Learned estimates of DFT results.

interface between MgEr and aluminum nitride (0001̄) by ML-r2SCAN with HSE06 band edges (remark: this method failed a lab check; 4f levels left out) => electron barrier 1.74 eV
interface between AuCu₃ and β-Ga₂O₃ (100) by ML-r2SCAN with HSE06 band edges (remark: this method failed a lab check) => electron barrier 0.74 eV
interface between LaRu₂ and germanium (110) by ML-r2SCAN with HSE06 band edges (remark: this method failed a lab check) => electron barrier 0.63 eV
interface between lanthanum monosulfide and zinc oxide (101̄0) by ML-r2SCAN with HSE06 band edges (remark: this method failed a lab check) => electron barrier -0.16 eV